Estimates for ideal, clean interfaces

According to surrogate r²SCAN+rVV10, Cmcm CrB(010) on P6/mmm TiB2(10-12) has a W_sep of 4.4 J m⁻². At the surrogate r²SCAN+rVV10 level, I4/m Nb21S8(100) on Pnma IrSi(101) shows a W_sep of 3.6 J m⁻². At the surrogate r²SCAN+rVV10 level, the WN(10-10) (P-6m2)/FeAl3Si2(001) (Pbcn) interface shows a W_sep of 2 J m⁻². At the surrogate r²SCAN+rVV10 level, the TaB(010) (Cmcm)/NbRu(110) (P4/mmm) interface shows a W_sep of 5.7 J m⁻². At the surrogate r²SCAN+rVV10 level, a Zn(0001) coating on LiYF4(112) (scheelite structure) (remark: this method failed a lab check: a work of adhesion's change between two substrates) shows a W_sep of 0.3 J m⁻². At the surrogate r²SCAN+rVV10 level, the RhSi(110) (P213)/ZrW2(110) (Fd-3m) interface shows a W_sep of 4.8 J m⁻². According to surrogate r²SCAN+rVV10, the Li(110) (Im-3m)/SiO2(01-11) (P3221) interface (remark: this method failed a lab check: work of separation) has a W_sep of 2.7 J m⁻². At the surrogate r²SCAN+rVV10 level, a Ni(001) coating on WO2(100) (tugarinovite structure) (remark: this method has passed no lab check, and failed one on pairs that react) shows a W_sep of 2.6 J m⁻². At the surrogate r²SCAN+rVV10 level, the CrB(010) (Cmcm)/ScNi2(111) (Fd-3m) interface shows a W_sep of 5 J m⁻². At the surrogate r²SCAN+rVV10 level, the Nb3Si2(100) (P4/mbm)/PtCoO2(11-20) (R-3m) interface shows a W_sep of 3.9 J m⁻². According to surrogate r²SCAN+rVV10, the MoP(10-10) (P-6m2)/SrCaSn(100) (Pnma) interface (remark: this method failed a lab check: work of separation) has a W_sep of 1.5 J m⁻². At the surrogate r²SCAN+rVV10 level, the NiB(010) (Cmcm)/CoSi2(110) (Fm-3m) interface shows a W_sep of 3.3 J m⁻². At the surrogate r²SCAN+rVV10 level, a Fe(110) coating on LaPO4(001) (monazite structure) (remark: this method failed a lab check: a work of adhesion's change between two substrates) shows a W_sep of 1 J m⁻². According to surrogate r²SCAN+rVV10, Ir(001) on Mo2N(101) (anti-anatase structure) (remark: this method has passed no lab check, and failed one on pairs that react) has a W_sep of 4.6 J m⁻². At the surrogate r²SCAN+rVV10 level, the Mn2Au(110) (I4/mmm)/CuAlO2(01-12) (R-3m) interface (remark: this method failed a lab check: work of separation) shows a W_sep of 1 J m⁻². According to surrogate r²SCAN+rVV10, the Mo5Si3(101) (I4/mcm)/NbB(010) (Cmcm) interface has a W_sep of 5.4 J m⁻². At the surrogate r²SCAN+rVV10 level, the Nb3Te(100) (Pm-3n)/WS2(0001) (P63/mmc) interface (remark: this method failed a lab check: work of separation) shows a W_sep of 1.3 J m⁻². According to surrogate r²SCAN+rVV10, the Ba2Nb5O9(001) (P4/mmm)/PdAs2(100) (Pa-3) interface has a W_sep of 1.4 J m⁻². At the surrogate r²SCAN+rVV10 level, the Ti5Te4(100) (I4/m)/In(001) (I4/mmm) interface shows a W_sep of 0.8 J m⁻². At the surrogate r²SCAN+rVV10 level, the Ga(111) (Cmce)/AuBr(001) (P42/ncm) interface (remark: this method failed a lab check: work of separation) shows a W_sep of 0.4 J m⁻². According to surrogate r²SCAN+rVV10, Fd-3m ScNi2(100) on Fd-3m Ge(111) (remark: this method failed a lab check: work of separation) has a W_sep of 2.9 J m⁻². According to surrogate r²SCAN+rVV10, P-4m2 HgCdTe2(001) [zincblende (100)] on R-3 Y6WO12(01-12) has a W_sep of 0.6 J m⁻². According to surrogate r²SCAN+rVV10, I4/mmm TiAl3(101) on I41md NbAs(001) has a W_sep of 4.3 J m⁻². According to surrogate r²SCAN+rVV10, Pm-3m VIr3(100) on Cmc21 Ca3Ti2O7(100) (remark: this method failed a lab check: work of separation) has a W_sep of 2.4 J m⁻². According to surrogate r²SCAN+rVV10, the RuAl(110) (Pm-3m)/Bi2Ir2O7(110) (Fd-3m) interface has a W_sep of 3.2 J m⁻². At the surrogate r²SCAN+rVV10 level, I4/mcm Mo5Si3(100) on P6/mmm NbAu2(10-11) shows a W_sep of 4 J m⁻². According to surrogate r²SCAN+rVV10, P6/mmm AlB2(10-11) on Pm-3m LuMg(110) has a W_sep of 2.7 J m⁻². According to surrogate r²SCAN+rVV10, the Cu3Al(100) (Pmmn)/Ge2ON2(110) (Cmc21) interface (remark: this method failed a lab check: work of separation) has a W_sep of 2 J m⁻². According to surrogate r²SCAN+rVV10, the SrPd5(10-10) (P6/mmm)/Ta3B2(110) (P4/mbm) interface has a W_sep of 4.7 J m⁻². At the surrogate r²SCAN+rVV10 level, a Cr(110) coating on MoN-terminated MoN(11−20) (δ-MoN structure) (remark: this method has passed no lab check, and failed one on pairs that react) shows a W_sep of 4 J m⁻². At the surrogate r²SCAN+rVV10 level, the TiW(110) (Fd-3m) [bcc (110)]/ZrGeO4(112) (I41/a) interface (remark: this method failed a lab check: work of separation) shows a W_sep of 3.4 J m⁻². According to surrogate r²SCAN+rVV10, the Co2B(110) (I4/mcm)/AgScSe2(10-12) (P-3m1) interface (remark: this method failed a lab check: work of separation) has a W_sep of 2.2 J m⁻².